These calculated values have been blurred a little, so none is exact

Compound & Space group & Case & Theory & Remark & Transition level above valence band (0/-3) [eV] \\
\hline
HfZrO$_4$ & Pc, monoclinic & complex formed by oxygen-site fluorine and a hafnium vacancy, an ordered alloy & approximate HSE06 & the host may rearrange around F_O–v_Hf(0); F_O–v_Hf can rearrange into a lower defect & 2.68 \\